the rhombohedral Mg4ZnTe5 (11-20) surface (R3m) (from the bulk band edges) was studied in ML-DFT-r2SCAN, where its ionization energy equals 5.86 eV.

the orthorhombic BaLaAgSe2S (011) surface (Cmcm) (from the bulk band edges) was studied in ML-r2SCAN+rVV10, where its ionization energy equals 5.67 eV.

Within ML-DFT-r2SCAN, the tetragonal Ca3In2O6 (101) surface (I4/mmm) (from the bulk band edges) is found to have an ionization energy of 4.77 eV.

Within ML-r2SCAN+U, the hexagonal HgNiO2 (10-11) surface (P63/mmc) (from the bulk band edges) is found to have an ionization energy of 5.34 eV.

The (11-2) surface of Al5BiTe3As2P4 (P1) (from the bulk band edges) was studied in ML-DFT-HSE06, where its ionization energy equals 5.46 eV.

the monoclinic AgMgNiF6 (001) surface (C2/c) (from the bulk band edges) was studied in ML-r2SCAN+U, where its ionization energy equals 7.51 eV.

Within ML-DFT-HSE06, the tetragonal Sr3B2O6 (103) surface (I4/mmm) (from the bulk band edges) is found to have an ionization energy of 4.59 eV.

Within ML-DFT-HSE06, the (0001) surface of CaNi4P7F45 (P3m1) (from the bulk band edges) is found to have an ionization energy of 11.03 eV.

Within ML-DFT-HSE06, the orthorhombic Ba2Sc2Te5 (111) surface (Cmcm) (from the bulk band edges) is found to have an ionization energy of 4.55 eV.

Within ML-DFT-r2SCAN, the (101) surface of Ga2AsP (I-42d) (from the bulk band edges) is found to have an ionization energy of 5.00 eV.

the orthorhombic Ca2CdAs2 (100) surface (Cmc21) (from the bulk band edges) was studied in ML-r2SCAN+rVV10, where its ionization energy equals 4.03 eV.

the triclinic Dy2Cu(WO4)2(TeO3)2 (001) surface (P-1) (from the bulk band edges) was studied in ML-DFT-r2SCAN (remark: 4f levels left out), where its ionization energy equals 6.67 eV.

Within ML-r2SCAN+rVV10, the orthorhombic Fr2K3Ga5S10 (100) surface (I222) (from the bulk band edges) is found to have an ionization energy of 5.76 eV.

Within ML-DFT-HSE06, the rhombohedral Sb2SeS2 (10-14) surface (R-3m) (from the bulk band edges) is found to have an ionization energy of 5.08 eV.

the orthorhombic NiCoF4 (130) surface (Cmmm) (from the bulk band edges) was studied in ML-DFT-HSE06, where its ionization energy equals 7.79 eV.

Within ML-DFT-HSE06, the (010) surface of orthorhombic germanium dioxide (GeO2) (Ibam) (from the bulk band edges) is found to have an ionization energy of 10.51 eV.